ML-r2SCAN+rVV10 predicts that Fm-3m KBr(100) on I4/m Hf5Te4(110) (remark: this method failed a lab check) has a work of separation of 0.38 J/m2.
ML-r2SCAN+rVV10 with HSE06 band edges predicts that Pm-3m LaSn3(100) on Fm-3m RbCl(110), fit 4 (remark: this method failed a lab check) has a Schottky barrier Φ_n of 1.28 eV.
ML-r2SCAN predicts that Ti4AlSi (space group I422) has a modulus of elasticity in shear of 86 GPa.
ML-r2SCAN predicts that amorphous B61La22Si10K7 oxide (remark: a learned potential made the glass) has a static relative permittivity of 8.6.
ML-r2SCAN gives CaSn₃/6H-SiC(0001̄) an areal energy density of the interface of 1.42 J/m2.
ML-HSE06 with spin–orbit coupling gives the interface of Ge₀.₂₅Si₀.₇₅ with Ge₀.₁₈₇₅Si₀.₈₁₂₅, strained to Si₀.₂₅Ge₀.₇₅ (001) (remark: this method failed a lab check) a CBO (Si₀.₈₁₂₅Ge₀.₁₈₇₅ − Si₀.₇₅Ge₀.₂₅) of -0.05 eV.
an ML model of the study of adsorption in HSE06 (starting from r2SCAN's structures) gives a (102̄)-oriented surface of C₅H₄CaN₂O₅ (space group P2₁/c) a HSE06 adsorption energy of O of 2.99 eV.
ML-r2SCAN+rVV10 with HSE06 band edges predicts that the WSi₂(110)–1L WS₂ interface (remark: this method failed a lab check) has a Schottky barrier Φ_n of 0.52 eV.
ML-r2SCAN gives La₂NiRh₂ (space group Cmce) a formation energy from the elements of -0.59 eV per atom.
ML-HSEsol gives I₂O₂Sr₂Zn (space group C2/m) a formation energy from the elements of -2.12 eV per atom.
ML-r2SCAN predicts that Ga8GeSi7O28 (space group P1) has a modulus of elasticity in shear of 70 GPa.
ML-HSE06 predicts that a (112̄2)-oriented surface of Ca₂Nb₂O₇ (space group P3̄1m) (from the bulk band edges) has an ionisation energy of 8.33 eV.
ML-HSE06 gives F substituting for O (FO) in La₂MoO₆ (space group I4₁/acd) (remark: further charges may be stable) a (1-/0) thermodynamic transition level above the valence band edge of 3.98 eV.
ML-r2SCAN+rVV10 predicts that Ca₀.₅₂Sn₀.₂₅Hf₀.₂₃Ox glass (remark: a learned potential made the glass) has an E-modulus of 101 GPa.
ML-r2SCAN+rVV10 predicts that BaTiSi₃O₉(0001) covered by RbSmO₂(0001) (remark: this method failed a lab check) has a work of separation of 1.18 J/m2.
ML-HSE06 with spin–orbit coupling gives the interface of AlP₀.₆₈₇₅As₀.₃₁₂₅ with Ga₀.₅₆₂₅In₀.₄₃₇₅As, strained to InAs (001) (remark: this method failed a lab check) a VBO (AlAs₀.₃₁₂₅P₀.₆₈₇₅ − In₀.₄₃₇₅Ga₀.₅₆₂₅As) of -0.46 eV.